| Crystal | Space group | Theory | Interband imaginary permittivity ε″ at 1.25 eV |
|---|---|---|---|
| Bi2CuGa2 | P4/mbm, No. 127 | ML-DFT-r2SCAN | 50.9 |
| Sr2Au4InSn3 | P-4m2, No. 115 | ML-DFT-r2SCAN | 16.7 |
| Mg12Cu4Si5Ge3Ru6 | P-6m2, No. 187 | ML-DFT-r2SCAN | 20.6 |
| Y6Zn2S3 | C2/m, No. 12 | ML-DFT-r2SCAN | 20.9 |
| Ca2Au6GeSb | C2/m, No. 12 | ML-DFT-r2SCAN | 34.6 |
| Ca3Zn2Th4 | C2/m, No. 12 | ML-DFT-r2SCAN | 39.4 |
| CaCu2SnSi | Imm2, No. 44 | ML-DFT-r2SCAN | 10.9 |
| Co2ZnP | Cmcm, No. 63 | ML-DFT-r2SCAN | 25.3 |
| ordered YIn0.5Al2.5 | Amm2, No. 38 | ML-DFT-r2SCAN | 36.5 |
| InPdGa2Ge | Imm2, No. 44 | ML-DFT-r2SCAN | 46.0 |
| Ca5Zn4InGa3Rh2 | C2/m, No. 12 | ML-DFT-r2SCAN | 28.1 |
| AgAuZn | Cm, No. 8 | ML-DFT-r2SCAN | 15.0 |